Neural-network predictions for materials that may not exist

Crystal  Space group  Case  Theory  Result
HgMg2SeTe2  Cmc21  absolute temperature 300 K  ML-r2SCAN  isotopically pure lattice thermal conductivity 1.2 W/(m K)
O22Sn5W8  P63/m  absolute temperature 300 K  ML-r2SCAN+U  isotopically pure lattice thermal conductivity 4 W/(m K)
K3Nb5O14  P31m  -  ML-r2SCAN+rVV10  mean lattice thermal conductivity with one isotope of each element at 300 K by the Boltzmann equation in r2SCAN 1.8 W/(m K)
Br2O7Ta2Y2  C2/m  absolute temperature 300 K  ML-r2SCAN  isotopically pure lattice thermal conductivity 7 W/(m K)
Mg3BeS4  Pmn21  temperature: 300  ML-r2SCAN  mean lattice thermal conductivity with one isotope of each element at 300 K by the Boltzmann equation in r2SCAN 17 W/(m K)
AuScSe3Sn  Pnma  -  ML-r2SCAN  mean lattice thermal conductivity with one isotope of each element at 300 K by the Boltzmann equation in r2SCAN 0.8 W/(m K)
CdInAlSb2Se  Cm  temperature: 300  ML-r2SCAN  mean lattice thermal conductivity with one isotope of each element at 300 K by the Boltzmann equation in r2SCAN 5 W/(m K)
Ag3Bi2K3  R-3m  absolute temperature 300 K  ML-r2SCAN  isotopically pure lattice thermal conductivity 0.5 W/(m K)
Sr2Ru2O7  Cmc21  -  ML-r2SCAN  mean lattice thermal conductivity with one isotope of each element at 300 K by the Boltzmann equation in r2SCAN 2.3 W/(m K)
ZnCo(PO4)(OH)  P-1  at 300 K  ML-r2SCAN+U  isotopically pure lattice thermal conductivity 4 W/(m K)
SrTe2  Pa-3  absolute temperature 300 K  ML-r2SCAN+rVV10  isotopically pure lattice thermal conductivity 0.8 W/(m K)
InNiS5Zn3  P1  -  ML-r2SCAN+rVV10  mean lattice thermal conductivity with one isotope of each element at 300 K by the Boltzmann equation in r2SCAN 8 W/(m K)
Tl2USnTe4  P2/m  -  ML-r2SCAN  mean lattice thermal conductivity with one isotope of each element at 300 K by the Boltzmann equation in r2SCAN 0.6 W/(m K)
F4Mg3Te  P213  absolute temperature 300 K  ML-r2SCAN  isotopically pure lattice thermal conductivity 2.7 W/(m K)
Mg9Ni6O40P10  P-1  -  ML-r2SCAN  mean lattice thermal conductivity with one isotope of each element at 300 K by the Boltzmann equation in r2SCAN 5 W/(m K)
As12O20Os  I23  absolute temperature 300 K  ML-r2SCAN+U  isotopically pure lattice thermal conductivity 0.9 W/(m K)